Machine-learning estimates, not calculations

Formula, System, Theory, Remark, Result
4H-SiC, substitutional B on the Si sublattice next to F substituting for C, estimated HSE06, shallow levels aren't counted, location of ε(+2/+1) above the valence band edge 1.81 eV
α-Al2O3, single O interstitial paired with one Zn atom in place of a host Al atom at nearest-neighbour distance, estimated HSE06, shallow levels aren't counted, thermodynamic charge transition level (0/-1) from the valence band 1.93 eV